Machine-learning estimates, not calculations

Task: estimate the estimated HSE06 result for a complex of substitutional oxygen and a copper interstitial (O_Si–Cu_i) in c-elemental silicon (remark: shallow levels aren't counted).
Answer: donor level (+1/0) above E_v 0.58 eV